Predictions of a model fitted to DFT:

Calculations on monoclinic ZnSnTeO6 [Cc] (at 300 K) with ML-DFT (r2SCAN) yield a median group velocity of heat-carrying phonons of 3.0 km/s. With ML-DFT (r2SCAN), we obtain for monoclinic Tb3ONS2 [C2/m] (at 300 K) a median group velocity of heat-carrying phonons of 2.4 km/s. With ML-r2SCAN+rVV10, we obtain for monoclinic Sr3In2P4 [C2/c] (at 300 K) a median group velocity of heat-carrying phonons of 2.3 km/s. Calculations on rhombohedral HgGaAsSe [R3m] (at 300 K) with ML-r2SCAN+rVV10 yield a median group velocity of heat-carrying phonons of 1.8 km/s. With ML-DFT (r2SCAN), we obtain for orthorhombic Sr2FeBO5 [Cmc21] (at 300 K) a median group velocity of heat-carrying phonons of 2.9 km/s. Calculations on monoclinic Mg3S2O [Cc] (at 300 K) with ML-r2SCAN+rVV10 yield a median group velocity of heat-carrying phonons of 3.5 km/s. Calculations on La6In2Se9S3 [P21] (at 300 K) with ML-r2SCAN+rVV10 yield a median group velocity of heat-carrying phonons of 1.9 km/s. With ML-r2SCAN+U, we obtain for monoclinic Mn2IF3 [Pc] (at 300 K) a median group velocity of heat-carrying phonons of 1.8 km/s. Calculations on monoclinic SrGeO2 [Pm] (at 300 K) with ML-DFT (r2SCAN) yield a median group velocity of heat-carrying phonons of 2.6 km/s. Calculations on orthorhombic BaYAgSe2S [Cmcm] (at 300 K) with ML-DFT (r2SCAN) yield a median group velocity of heat-carrying phonons of 2.0 km/s. With ML-r2SCAN+U, we obtain for hexagonal Ca5Cr3O12Br [P63] (at 300 K) a median group velocity of heat-carrying phonons of 2.6 km/s. With ML-DFT (r2SCAN), we obtain for orthorhombic PmAlO3 [Pnma] (at 300 K) a median group velocity of heat-carrying phonons of 3.6 km/s. Calculations on minrecordite (CaZn(CO3)2) (at 300 K) with ML-r2SCAN+U yield a median group velocity of heat-carrying phonons of 3.2 km/s. With ML-r2SCAN+rVV10, we obtain for In2AlAsTe3 [Cm] (at 300 K) a median group velocity of heat-carrying phonons of 1.5 km/s. Calculations on Tl4TiO4 [P42/n] (at 300 K) with ML-DFT (r2SCAN) yield a median group velocity of heat-carrying phonons of 1.08 km/s. With ML-DFT (r2SCAN), we obtain for orthorhombic ordered CsI0.25Cl0.75O4 [Pbca] (at 300 K) a median group velocity of heat-carrying phonons of 1.3 km/s. Calculations on monoclinic Zn7Mg2N6 [C2/m] (at 300 K) with ML-DFT (r2SCAN) yield a median group velocity of heat-carrying phonons of 2.8 km/s. Calculations on orthorhombic Ca5Se4O [Immm] (at 300 K) with ML-r2SCAN+rVV10 yield a median group velocity of heat-carrying phonons of 2.7 km/s. Calculations on MgInAlS4 [I-4] (at 300 K) with ML-r2SCAN+rVV10 yield a median group velocity of heat-carrying phonons of 2.6 km/s. Calculations on monoclinic Li2O5 [C2/m] (at 300 K) with ML-DFT (r2SCAN) yield a median group velocity of heat-carrying phonons of 3.0 km/s. Calculations on tetragonal ordered RaSn0.5Si0.5As2 [I-4] (at 300 K) with ML-DFT (r2SCAN) yield a median group velocity of heat-carrying phonons of 1.5 km/s. With ML-DFT (r2SCAN), we obtain for trigonal InBWO6 [P-31c] (at 300 K) a median group velocity of heat-carrying phonons of 3.0 km/s. With ML-r2SCAN+rVV10, we obtain for Cs2PdRh2S4 [Fmmm] (at 300 K) a median group velocity of heat-carrying phonons of 1.8 km/s.